## KAgGe<sub>3</sub> (I4mm, #107)
ML-r²SCAN results
estimated E<sub>g</sub>: 0.00 eV

## amorphous Tm0.9Ti0.1O1.55 on GaSb
ML-r2SCAN with hybrid band edges results
remark: a learned potential made the glass; this method failed a lab check; 4f levels left out
conduction band offset (CBO, the insulator relative to the semiconductor): 2.20 eV